{"compound": "RhCo3Sc2Si4", "space_group": "No. 115", "method": "ML-DFT-r2SCAN", "reflectivity (550 nm) [%]": 47.0}
{"compound": "Pd2Ge3", "space_group": "No. 62", "method": "ML-DFT-r2SCAN", "reflectivity (550 nm) [%]": 59.4}
{"compound": "SnCaGe", "space_group": "No. 63", "method": "ML-DFT-r2SCAN", "reflectivity (550 nm) [%]": 60.1}
{"compound": "HfAcAs", "space_group": "I4/mmm", "method": "ML-r2SCAN+rVV10", "reflectivity (550 nm) [%]": 42.1}
{"compound": "SrCa2GaN", "space_group": "P4/mmm", "method": "ML-r2SCAN+rVV10", "reflectivity (550 nm) [%]": 27.4}
{"compound": "PrAl2Be2", "space_group": "P21/m", "method": "ML-DFT-r2SCAN", "reflectivity (550 nm) [%]": 54.1}
{"compound": "InPt6Mg", "space_group": "No. 123", "method": "ML-DFT-r2SCAN", "reflectivity (550 nm) [%]": 65.0}
{"compound": "PdPtP", "space_group": "No. 189", "method": "ML-DFT-r2SCAN", "reflectivity (550 nm) [%]": 49.4}
{"compound": "In2Pd4Y3", "space_group": "No. 38", "method": "ML-DFT-r2SCAN", "reflectivity (550 nm) [%]": 47.0}
{"compound": "GaCu2Zn", "space_group": "No. 166", "method": "ML-DFT-r2SCAN", "reflectivity (550 nm) [%]": 64.9}
{"compound": "NbPt2Zn", "space_group": "P4/mmm", "method": "ML-DFT-r2SCAN", "reflectivity (550 nm) [%]": 56.8}
{"compound": "CdRh8", "space_group": "No. 139", "method": "ML-DFT-r2SCAN", "reflectivity (550 nm) [%]": 76.7}